Values estimated by a neural network for real and hypothetical materials

With ML-DFT-r2SCAN, we obtain for CrPd5Sb (P4/mmm, no. 123) a reflectance (633 nm) of 61.9 %.
With ML-DFT-r2SCAN, we obtain for V2Ga3Cu3Pt16 (Pc) a reflectance (633 nm) of 66.2 %.
Calculations on La5Sc4P4O4Cl2 (I4/mmm) with ML-DFT-r2SCAN yield a reflectance (633 nm) of 19.0 %.
With ML-r2SCAN+rVV10, we obtain for NaTa3Se6 (P6_3/mcm, no. 193) a reflectance (633 nm) of 28.3 %.